Estimates, from a fitted model

For each compound: ML-estimated band gap [electron-volts]; ML-estimated incompressibility [GPa]; ML-estimated Young's modulus [GPa]; ML-estimated volume per atom [Å³]; ML-estimated high-frequency dielectric constant
Y$_{0.85}$Pr$_{0.15}$Bi$_2$ClO$_4$ (P4/mmm): 2.4, 76, 95, 16.66, 5.2
Ni$_{2.88}$Co$_{0.12}$V$_2$O$_8$ (Cmce): 2.2, 141, 161, 10.73, 4.62
Ca$_2$Cd$_2$Sb$_2$O: 1.0, 54, 73, 23.4, 10.9
KNdGeS$_4$ (P2$_1$): 3.2, 26.3, 37.0, 25.9, 4.89
CsHgAs: 0.36, 24.7, 36.6, 34.1, 10.1
EuBiMo$_2$S$_9$: 1.3, 33.6, 45.3, 23.6, 8.7
AlP$_{0.3}$N$_{0.7}$: 2.8, 153, 228, 12.81, 5.6
CeSeI$_{0.23}$Cl$_{0.77}$: 2.4, 54, 66, 27.2, 5.2
Y0.5Sc0.5TlS2: 1.7, 51, 72, 24.2, 7.2
Gd$_{0.05}$Ho$_{0.95}$Ni$_{0.92}$Sb: 0.17, 98, 142, 20.9, 16.1
Ca$_{0.32}$Ba$_{0.68}$F$_2$: 10.5, 62, 76, 17.11, 2.19
Ca$_3$V$_3$BiPb$_3$O$_{18}$: 2.4, 82, 83, 14.26, 4.32
Sr$_{0.6}$Mg$_{0.4}$ReH$_9$: 4.1, 26.1, 43.6, 9.48, 3.64
Cu$_{1.96}$Zn$_{0.792}$Cd$_{0.198}$Ge$_{0.28}$Si$_{0.74}$Se$_4$: 1.8, 71, 72, 21.6, 7.6
AgSc$_{0.98}$Sn$_{0.02}$O$_2$ (R$\bar{3}$m): 4.0, 137, 114, 13.74, 5.1
Cu0.4Ba1.6V2O7: 2.2, 60, 67, 15.80, 3.53